Surrogate-model predictions for known or invented materials.

ML-r2SCAN+rVV10 shifted to the HSE06 gap gives Cd(SH)Br (C2/m) an ideal solar cell efficiency for a 0.5 μm thick absorber with direct absorption only of 0.5 %.
ML-r2SCAN predicts that orthorhombic Mn₈Te₂B₃ (Pmmn) has a logarithmic derivative of the magnetic moment with respect to volume of 0.74.
ML-r2SCAN+rVV10 gives rhombohedral Lu₃SeS₃ (R3̄) a Pugh's ratio B/G of 1.64.
ML-r2SCAN predicts that tetragonal YbGa₂Al₂ (I4/mmm) has a λ_dip (reflectance) of 639 nm.
ML-r2SCAN predicts that tetragonal Sr₂TbNdZn₃Pt (P4/m) has an ε2 at 5 eV excluding the intraband (Drude) term of 5.08.
ML-r2SCAN predicts that rhombohedral Cu₂Ni₃Au (R3̄m) has an rms Fermi velocity ⟨v_F²⟩^(1/2) of 4.01 ×10⁵ m/s.
ML-r2SCAN gives orthorhombic AgCrSnSe₂S₂ (Imm2) a pressure coefficient of the band gap dE_g/dP of 15 meV/GPa.
ML-r2SCAN+rVV10 shifted to the HSE06 gap predicts that orthorhombic NaAgBaBr₄ (Imma) has an absorption threshold for vertical transitions at α = 1 μm⁻¹ of 4.41 eV.